All values below are estimates from a machine-learned model of what the named method would give, not calculations or measurements. Some random noise has been added.

Density functional theory with surrogate DFT-HSE06 puts the binding energy (positive if they attract) (between neutral defects) for the Pt interstitial paired with N incorporated on the O sublattice in zircon (ZrSiO$_4$) at 4.5 eV.
The predicted binding energy E$_{b}$ (neutral pair from neutral constituents, positive = bound) for the (B$_{\mathrm{i}}$–V$_{\mathrm{As}}$) defect complex in zinc-blende BAs, using surrogate DFT-HSE06, is 5.8 eV.
The surrogate DFT-HSE06 prediction for the association energy (positive if bound) for neutral pair from neutral constituents of the (Si<sub>S</sub> + La<sub>Zn</sub>) complex in cubic ZnS is about 2.31 eV.
Note that the surrogate DFT-HSE06 E_b for neutral defects (energy released on pairing) for Te on Se's site next to interstitial Mn in 2H-WSe2 (P63/mmc) is 0.0 eV.
For the Cl_As–C_i center in zinc-blende AlAs (F-43m), the binding energy Eb for neutral defects (positive if bound) expected from surrogate DFT-HSE06 is 2.9 eV.
Applied to As on O's site next to interstitial Co in rutile GeO2 (P42/mnm), surrogate DFT-HSE06 gives the binding energy E$_{b}$ for neutral defects (positive if bound) as 2.8 eV.
Evaluating the binding energy E_b for neutral pair from neutral constituents (energy cost of separating the pair) for an Au_i-Br_O pair in tetragonal strontium titanium oxide with surrogate DFT-HSE06 gives 1.5 eV.
The table lists the surrogate DFT-HSE06 binding energy E_b (> 0 is attractive) for neutral pair from neutral constituents for the (Y_{Ga}–W_{i}) defect complex in beta-Ga2O3 (C2/m, monoclinic) as about 0.96 eV.
The entry for the titanium–strontium complex (Ti<sub>i</sub>–Sr<sub>In</sub>) in InP records the surrogate DFT-HSE06 E<sub>b</sub> (neutral pair from neutral constituents, energy released on pairing) as about 1.99 eV.
Note on Br on O's site next to interstitial Mn in hexagonal La2O3 (P-3m1): E<sub>b</sub> (positive if bound) for neutral defects with surrogate DFT-HSE06 is -1.1 eV.
Density functional theory with surrogate DFT-HSE06 puts the binding energy Eb for neutral pair from neutral constituents (energy cost of separating the pair) for a silver–vacancy defect pair (Ag_Mg–V_O) in MgO (Fm3̄m, cubic) at 5.2 eV.
As for an extra Al atom on the monolayer and the Pt adatom in adjacent positions in the ML MoS2 lattice, the pair dissociation energy (energy needed to split the neutral pair into isolated neutral defects) with surrogate DFT-HSE06 comes out at 2.3 eV.
Method: surrogate DFT-HSE06; property: pairing energy (> 0 is attractive) for neutral defects; structure: interstitial C next to interstitial Co in zinc-blende InP (F-43m); value: about 2.49 eV.
Within surrogate DFT-HSE06, the binding energy (positive if they attract) (between neutral defects) for Bi replacing P neighboring Te replacing P in indium phosphide comes to about 0.4 eV.
